Machine-learning estimates for real and hypothetical materials.

## Ba2 O6 Ru1 Zr1 in Fm-3m, no. 225
ML-r2SCAN results
absorption cross section per unit volume of a small sphere in water from 400 to 700 nm: 3.8 μm²/μm³

## As1 Ni2 Ti5 in I4/mcm, no. 140
ML-r2SCAN results
absorption cross section per unit volume of a small sphere in water from 400 to 700 nm: 14 μm²/μm³

## Cu16 Ga7 In1 Mg3 Zr3 in R-3m, no. 166
ML-r2SCAN results
absorption cross section per unit volume of a small sphere in water from 400 to 700 nm: 16 μm²/μm³

## Au1 In4 Pt1 Y2 in Amm2, no. 38
ML-r2SCAN results
absorption cross section per unit volume of a small sphere in water from 400 to 700 nm: 14 μm²/μm³

## Ca4 Ni1 Sn8 in Pmm2, no. 25
ML-r2SCAN results
absorption cross section per unit volume of a small sphere in water from 400 to 700 nm: 21 μm²/μm³

## Ni2VPb in I4/mmm
ML-r2SCAN results
absorption cross section per unit volume of a small sphere in water from 400 to 700 nm: 10 μm²/μm³

## Nb5 Pd1 Ti2 in Pbam, no. 55
ML-r2SCAN results
absorption cross section per unit volume of a small sphere in water from 400 to 700 nm: 13 μm²/μm³

## Au1 Mg1 Rh1 Sn1 in F-43m, no. 216
ML-r2SCAN results
absorption cross section per unit volume of a small sphere in water from 400 to 700 nm: 18 μm²/μm³

## Co2 Sr3 Zn7 in R-3m, no. 166
ML-r2SCAN results
absorption cross section per unit volume of a small sphere in water from 400 to 700 nm: 21 μm²/μm³

## Bi1 Ca2 Cu1 P1 in P21/m, no. 11
ML-r2SCAN+rVV10 results
absorption cross section per unit volume of a small sphere in water from 400 to 700 nm: 12 μm²/μm³

## Ge1 Hg1 Na2 in Cmcm, no. 63
ML-r2SCAN results
absorption cross section per unit volume of a small sphere in water from 400 to 700 nm: 12 μm²/μm³

## Pd4 Sc1 Y1 Zn2 in R-3m, no. 166
ML-r2SCAN results
absorption cross section per unit volume of a small sphere in water from 400 to 700 nm: 26 μm²/μm³

## Ga3 Mn1 in Immm, no. 71
ML-r2SCAN results
absorption cross section per unit volume of a small sphere in water from 400 to 700 nm: 9 μm²/μm³

## Mg1 Pd2 Si1 in Pnma, no. 62
ML-r2SCAN results
absorption cross section per unit volume of a small sphere in water from 400 to 700 nm: 20 μm²/μm³

## ScIr3Al7 in R-3c
ML-r2SCAN results
absorption cross section per unit volume of a small sphere in water from 400 to 700 nm: 12 μm²/μm³

## PdOs in R-3m
ML-r2SCAN results
absorption cross section per unit volume of a small sphere in water from 400 to 700 nm: 9 μm²/μm³